Machine-learning estimates, not calculations

bixbyite In2O3, Zn_In-N_i pair
functional: estimated HSE06
remark: shallow levels aren't counted
+1/0 level relative to the VBM: 1.97 eV

HfO2 [Pca21], C_O-Nb_Hf pair
functional: surrogate HSE06
remark: shallow levels aren't counted
location of ε(-2/-3) above the valence band edge: 5.07 eV